These calculated values have been blurred a little, so none is exact

approximate HSE06 predicts that Sn on Ge's site next to interstitial Li in diamond-cubic Ge (Fd-3m) has an association energy (> 0 is attractive) for Fermi energy at the valence band edge of 0.04 eV.
approximate HSE06 predicts that a Ca atom occupying a Zr lattice site next to F in an interstitial position in monoclinic ZrO₂ (remark: Ca_Zr–F_i(-1) can rearrange into a lower defect; the host may rearrange around Ca_Zr–F_i(-1); Ca_Zr–F_i can rearrange into a lower defect; the host may rearrange around Ca_Zr(0); the host may rearrange around F_i(0); F_i can rearrange into a lower defect) has an association energy (> 0 is attractive) for neutral defects of 0.58 eV.
approximate HSE06 predicts that a C atom occupying an O lattice site next to a La atom occupying an Al lattice site in α-Al₂O₃ (R3̄c, rhombohedral) (remark: the host may rearrange around C_O–La_Al(+2)) has a transition level ε(+2/0) measured from the VBM of 3.92 eV.
approximate HSE06 predicts that a vacancy of O next to interstitial H in monoclinic HfO2 (P21/c) has an association energy (> 0 is attractive) for (V_O–Hᵢ)⁺³ from V_O⁺² + Hᵢ⁺¹ of -0.54 eV.
approximate HSE06 gives a Ga atom occupying a Si lattice site next to O in an interstitial position in 4H-SiC (P6₃mc, hexagonal) an association energy (> 0 is attractive) for Fermi energy at the conduction band edge of -0.84 eV.
approximate r2SCAN predicts that interstitial Ru (Ruᵢ) diffusion in orthorhombic Si₂N₂O (singly positive, unpaired electrons: 3) has a migration barrier along [0 0 1] of 0.7 eV.
approximate HSE06 predicts that a F atom occupying an O lattice site next to a N atom occupying an O lattice site in rutile SnO₂ (remark: F_O–N_O(+6) can rearrange into a lower defect; F_O–N_O(+6) may not be converged; F_O–N_O(+5) may not be converged; the host may rearrange around F_O–N_O(+5); the host may rearrange around F_O–N_O(+6)) has a transition level ε(+6/+5) measured from the VBM of 0.59 eV.
approximate HSE06 gives a B atom occupying a Si lattice site next to a Ge vacancy in zinc-blende SiGe (ordered alloy) (remark: B_Si–v_Ge(-1) can rearrange into a lower defect; B_Si(-1) can rearrange into a lower defect; v_Ge(0) can rearrange into a lower defect) an association energy (> 0 is attractive) for (B_Si–V_Ge)⁻¹ from B_Si⁻¹ + V_Ge⁰ of 0.41 eV.
approximate HSE06 predicts that N on O's site next to Ta on Hf's site in HfZrO4 (Pc) (an ordered alloy) has a transition level ε(+4/+3) measured from the VBM of 0.96 eV.
approximate HSE06 predicts that a Ti atom occupying a Si lattice site next to H in an interstitial position in β-Si₃N₄ has a transition level ε(0/−1) measured from the VBM of 3 eV.
approximate HSE06 predicts that interstitial Ti (Tiᵢ) diffusion in bixbyite Sc₂O₃ (net charge +4) (remark: r2SCAN's barrier changed by -0.44 eV from the smaller supercell to the larger, so it may not be converged in the cell's size; In r2SCAN a form with the displaced host atom further from the guest, or the host further rearranged, lies up to 0.1 eV below the lowest compact form) has a barrier to long-range migration in three dimensions of 1.76 eV.
approximate r2SCAN gives Hf migration by the interstitial mechanism in BAs (F-43m) (zinc-blende, charge +2) a barrier to long-range migration in three dimensions of 2.12 eV.
approximate HSE06 predicts that an Al atom occupying an In lattice site next to a N atom occupying an O lattice site in c-In₂O₃ has a transition level ε(0/−1) measured down from the CBM of 0.46 eV.
approximate HSE06 predicts that C on S's site next to Re on Mo's site in 2H-MoS2 (P63/mmc) (remark: the donor level of Re_Mo is probably too deep) has an association energy (> 0 is attractive) for neutral defects of 1.19 eV.
approximate HSE06 predicts that Bi on Si's site next to interstitial Ni in diamond cubic Si (Fd-3m) has an association energy (> 0 is attractive) for Fermi energy at mid-gap of -0.1 eV.
approximate HSE06 gives an As atom occupying a N lattice site next to a Be atom occupying a Ga lattice site in alpha-GaN (remark: As_N–Be_Ga can rearrange into a lower defect) a transition level ε(+1/0) measured from the VBM of 0.19 eV.
approximate HSE06 gives interstitial Co (Coᵢ) diffusion in hexagonal La₂O₃ (singly positive, unpaired electrons: 2) an energy barrier for migration within the (0 0 1) plane of 0.59 eV.
approximate HSE06 predicts that an In atom occupying a Ga lattice site next to a Zn atom occupying a Ga lattice site in cubic GaAs has an association energy (> 0 is attractive) for Fermi energy at mid-gap of 0.05 eV.
approximate HSE06 gives Al on Si's site next to Zr on Si's site in α-quartz SiO2 (P3221) an association energy (> 0 is attractive) for (Al_Si–Zr_Si)⁰ from Al_Si⁰ + Zr_Si⁰ of 0.2 eV.
approximate HSE06 predicts that interstitial H next to interstitial H in CaF2 (Fm-3m) has a transition level ε(0/−2) measured from the VBM of 8.45 eV.
approximate HSE06 gives an Al atom occupying a Ga lattice site next to F in an interstitial position in monoclinic indium gallium zinc oxide InGaZnO₄ (P2/m, monoclinic) (ordered alloy) (remark: Al_Ga–F_i can rearrange into a lower defect) a transition level ε(0/−1) measured from the VBM of 1.15 eV.
approximate HSE06 gives a Ca atom occupying a La lattice site next to H in an interstitial position in rhombohedral perovskite LaAlO₃ an association energy (> 0 is attractive) for neutral defects of 6.34 eV.
approximate HSE06 gives a C atom occupying a B lattice site next to a S atom occupying a N lattice site in cubic BN (remark: C_B–S_N(0) can rearrange into a lower defect; C_B–S_N can rearrange into a lower defect) a transition level ε(+1/0) measured from the VBM of 4.48 eV.
approximate HSE06 predicts that interstitial P (Pᵢ) diffusion in β-Ga₂O₃ (net charge +5) (remark: In r2SCAN a form with the displaced host atom further from the guest, or the host further rearranged, lies up to 0.2 eV below the lowest compact form) has a migration barrier along [0 1 0] of 2.35 eV.